Surrogate-model predictions

compound  symmetry  case  functional  result
rhombohedral perovskite AlLaO3  -  Ba–Hf complex (Ba_La–Hf_La)  ML-HSE06  association energy (positive if bound) for Ba_La^{-} + Hf_La^{+} → (Ba_La-Hf_La)^{0} 0.28 eV
c-Si  -  Se–Li complex (Se_Si–Li_i)  ML-estimated HSE06  association energy (positive if bound) for Se_Si^{0} + Li_i^{+} → (Se_Si-Li_i)^{+} 0.49 eV
ceria (CeO2)  Fm-3m  Ag on Ce's site next to a vacancy of O  ML-estimated HSE06  association energy (positive if bound) for neutral defects 5.08 eV
theta-Al2O3  -  Sc–Zn complex (Sc_Al–Zn_Al)  surrogate HSE06  association energy (positive if bound) for Sc_Al^{0} + Zn_Al^{-} → (Sc_Al-Zn_Al)^{-} 0.07 eV
cubic CdTe  -  Sn–Na complex (Sn_Cd–Na_i)  ML-HSE06  association energy (positive if bound) for Sn_Cd^{2+} + Na_i^{+} → (Sn_Cd-Na_i)^{3+} -0.64 eV
α-quartz SiO2  -  Nb–Zn complex (Nb_Si–Zn_Si)  ML-estimated HSE06  association energy (positive if bound) for Fermi energy at the valence band edge 0.39 eV
monoclinic HfO2  P2_1/c  B–Ti complex (B_Hf–Ti_Hf)  ML-estimated HSE06  association energy (positive if bound) for B_Hf^{2-} + Ti_Hf^{-} → (B_Hf-Ti_Hf)^{3-} 0.06 eV
beta-Si3N4  -  Nb–P complex (Nb_Si–P_Si)  ML-estimated HSE06  association energy (positive if bound) for neutral defects 1.84 eV
m-ZrO2  -  B–Co complex (B_Zr–Co_i)  surrogate HSE06  association energy (positive if bound) for B_Zr^{-} + Co_i^{0} → (B_Zr-Co_i)^{-} 1.39 eV
MgO  Fm-3m  Ge on Mg's site next to Hf on Mg's site  ML-estimated HSE06  association energy (positive if bound) for Ge_Mg^{0} + Hf_Mg^{+} → (Ge_Mg-Hf_Mg)^{+} 0.71 eV
diamond (C)  -  C–F complex (C_i–F_i)  ML-predicted HSE06  association energy (positive if bound) for C_i^{-} + F_i^{-} → (C_i-F_i)^{2-} 0.7 eV
ZnGaInO4  P2/m  Ge–Sn complex (Ge_Zn–Sn_Ga), ordered alloy  surrogate HSE06  association energy (positive if bound) for Ge_Zn^{2+} + Sn_Ga^{+} → (Ge_Zn-Sn_Ga)^{3+} -0.7 eV